Within an ML model of a dielectric-dependent hybrid+SOC, a β-Ga2O3/β-Al0.75In0.5Ga0.75O3 heterostructure on β-In0.25Ga1.75O3(001) (remark: this method failed a lab check) is found to have a valence band offset Ev(β-Ga2O3) − Ev(β-Al0.75In0.5Ga0.75O3) of -0.02 eV. a β-Al1.5In0.25Ga0.25O3/β-Al1.25In0.25Ga0.5O3 heterostructure on β-In0.25Ga1.75O3(−201) was studied in an ML model of a dielectric-dependent hybrid+SOC (remark: this method failed a lab check), where its valence band offset Ev(β-Al1.5In0.25Ga0.25O3) − Ev(β-Al1.25In0.25Ga0.5O3) equals -0.06 eV. Within ML-r2SCAN+rVV10, the TaRhSe3 bilayer (remark: this method failed a lab check) is found to have a W_sep of 0.352 J m-2. Within ML-r2SCAN meta-GGA, Eu on a ZnSe(110) substrate is found to have an interface energy of -4.46 J m-2.